{"formula": "PdSe₂ monolayer contacted by Ta(100)", "xc": "ML-r2SCAN+rVV10 with HSE06 band edges", "remark": "this method failed a lab check", "electron barrier [eV]": 1.3}